Neural-network predictions for known or invented materials (not first-principles results).

the interface of Hg0.0625Zn0.125Cd0.8125S0.5Se0.1875Te0.3125 with Zn0.5625Mg0.4375Se0.8125Te0.1875 (substrate: CdSe(001)) was studied in ML-HSE06+SOC (remark: this method failed a lab check), where its valence-band edge of Hg0.0625Zn0.125Cd0.8125S0.5Se0.1875Te0.3125 above that of Zn0.5625Mg0.4375Se0.8125Te0.1875 equals 0.18 eV.
Ba2Ag5Zn2 (space group P-1, triclinic) was studied in ML-r²SCAN, where its heat of formation equals -0.18 eV per atom.
Within ML-HSE06+SOC, the interface of AlAs0.125P0.8125Sb0.0625 with In0.0625Ga0.9375As0.5P0.5 (substrate: AlP(110)) (remark: this method failed a lab check) is found to have a conduction-band edge of In0.0625Ga0.9375As0.5P0.5 above that of AlAs0.125P0.8125Sb0.0625 of 0.55 eV.
Within ML-r2SCAN+U, O and Pa on each other's sites in Mn2PaO6 (space group I4/mmm) (charge: 0) is found to have an energy required to interchange two atoms on nearby lattice sites of 9.08 eV.
BaLa4Zn4FeO13 (space group Cm, monoclinic) was studied in ML-r2SCAN+U (remark: without LO-TO splitting), where its highest Γ-point phonon frequency equals 653 cm^-1.
Within ML-r²SCAN, Cs2SrP2O7 (space group C2/c, monoclinic) (remark: without LO-TO splitting) is found to have a highest Γ-point phonon frequency of 1149 cm^-1.
YTi2Ni4Si4 (space group Immm, orthorhombic) was studied in ML-r²SCAN, where its B0 equals 168 GPa.
The V_S^× defect in FeTa3S6 (space group P6322, hexagonal) (S-rich) was studied in ML-r²SCAN, where its defect formation enthalpy ΔHf equals 3.74 eV.
Within ML-r²SCAN, the crystalline IrNiN2/a-Al2O3 interface (remark: a learned potential made the glass; this method failed a lab check) is found to have a gate electrode EWF of 4.57 eV.
Within ML-r²SCAN, Al2Os(CN)6 (space group P21, monoclinic) is found to have a B0 of 69 GPa.
Within ML-r²SCAN, the (116) facet of RbLiZnO2 (space group I-4m2, tetragonal) is found to have an ionization potential of 3.51 eV.
Rb2TlSbF6 (space group R3, rhombohedral) was studied in ML-r²SCAN, where its conduction-band effective mass equals 1.24 m_0.